Surrogate-model predictions for possibly hypothetical materials (not first-principles results):

Formula & Symmetry & System & Method & Remark & Result \\
\hline
Ga3Al/amorphous HfSiO4 & - & - & ML-r²SCAN & a learned potential made the glass & unrelaxed work of separation 0.75 J/m² \\
monoclinic La5Mg2 & No. 15 & - & ML-r²SCAN & - & shear modulus 13.2 GPa \\
non-crystalline ZnHfOxNy (Zn:Hf = 65:35, O:N = 50:50) & - & - & ML-r²SCAN+rVV10 & a learned potential made the glass & density 7.51 g/cm³ \\
Zn3Fe2SiS8 & P21 & Tm on Fe's site & ML-r²SCAN with HSE06 band edges & further charges may be stable; 4f levels left out & transition level above valence band (+1/0) 0.53 eV \\
tetragonal BaSrTi2O6(110) [perovskite (100)]/cubic PbS(111) heterostructure, lattice match 2 & - & - & ML-r²SCAN+rVV10 with HSE06 band edges & - & valence offset (film less substrate) -2.83 eV \\
HfMo2/F-terminated diamond(110) contact & - & - & ML-r²SCAN with HSE06 band edges & this method failed a lab check & electron barrier 0.94 eV \\
crystalline Ti3Mg on amorphous Al2O3 with 2 O/nm² between them & - & - & ML-r²SCAN & a learned potential made the glass & unrelaxed work of separation 3.41 J/m² \\
hexagonal aluminum (Al) & No. 194 & La as a dilute alloying solute & ML-r²SCAN & - & heat of solution from its element 0.24 eV \\
triclinic Mg3InGa2CuSe8 & No. 1 & - & ML-r²SCAN+rVV10 & - & predicted band gap 1.37 eV \\
CaCdS2 & P3m1 & Ca on Cd's site, in the growth that favours it most & ML-r²SCAN with HSE06 band edges & further charges may be stable & formation energy with Fermi level in mid gap 0.36 eV \\
monoclinic S4Ag2Ba5 & No. 10 & (1 0 0)-oriented surface & ML-r²SCAN & - & work function 2.59 eV \\
cubic FeCoPdGa & No. 216 & - & ML-r²SCAN & - & shear modulus 57 GPa \\
triclinic calcium metaborate tetrahydrate (Ca[B(OH)4]2) & No. 2 & H diffusion via vacancies, ion charge: 1, path: the easiest & ML-HSE06 on a learned potential's paths & - & migration barrier 0.56 eV \\
NiAl(110) on ZrSiO4(101) (zircon structure) & - & - & ML-r²SCAN+rVV10 with HSE06 band edges & - & electron barrier 2.48 eV \\
monoclinic NiU2SO9 & No. 4 & missing S atom & ML-r²SCAN with HSE06 band edges & further charges may be stable & transition level above valence band (+1/0) 1.20 eV \\
BaCuSF & P4/nmm & - & ML-HSE & - & electronic permittivity 4.66 \\
Mg2SnGeP4 & Pc & - & ML-r²SCAN & - & static dielectric constant 10.5 \\
CaNiTa3 & I4mm & (100) surface & ML-r²SCAN & - & work function 3.43 eV \\
tetragonal Cu2Zn2O3 & No. 137 & - & ML-HSE & - & electronic permittivity 4.67 \\
tetragonal Mo3Bi & No. 129 & (1 1 1)-oriented surface & ML-GGA-PBEsol & - & surface energy 1.34 J/m2 \\
tetragonal ZrSiS(001)/tetragonal NbAs(001) & - & - & ML-r²SCAN+rVV10 & this method failed a lab check & work of separation 2.49 J/m² \\
InGaP2–amorphous Ge0.9Sc0.1O1.95 interface & - & - & ML-r²SCAN with hybrid band edges & a learned potential made the glass; this method failed a lab check & electron barrier 0.98 eV \\
non-crystalline Ge0.1As0.12Te0.05Se0.73 & - & - & ML-r²SCAN+D3 & a learned potential made the glass & formation energy -0.02 eV/atom \\
cubic strontium (Sr) & No. 229 & Cu as a dilute alloying solute & ML-r²SCAN & - & heat of solution from its element 0.91 eV \\
junction between CdMgSe (Cd content 87.5%) and GaPSb (Sb content 25%), pseudomorphic on GaAs(001) & - & - & ML-HSE06+SOC & this method failed a lab check & electron barrier from the first layer into the second 0.76 eV \\
monoclinic manganese niobate (MnNb2O6) & No. 12 & - & ML-r²SCAN+rVV10 & without LO-TO splitting & highest zone-center phonon frequency 837 cm-1 \\
monoclinic Ca3Au4Zn7 & No. 12 & (1 3 1)-oriented surface & ML-r²SCAN & - & surface energy 0.87 J/m2 \\
tetragonal Fe(InF4)2 & No. 87 & - & ML-HSE06+D3 & - & predicted band gap 2.03 eV \\
tetragonal Rh4O7 & No. 84 & - & ML-r²SCANh & - & formation energy -0.91 eV/atom \\
orthorhombic MnPaSe3 & No. 63 & (0 2 3)-oriented surface & ML-r²SCAN & - & surface energy 0.53 J/m2 \\
Np3Al2GaO12 & P21 & N on O's site & an ML model of the study of a defect (r²SCAN, against HSE06's band edges) & further charges may be stable & defect's formation energy in mid-gap, under the growth that favours it 3.36 eV \\
Fm-3m LiF(100) on I-42m Cu2CdSnTe4(101) & - & - & ML-r²SCAN+rVV10 with HSE06 band edges & - & valence offset (film less substrate) -4.83 eV \\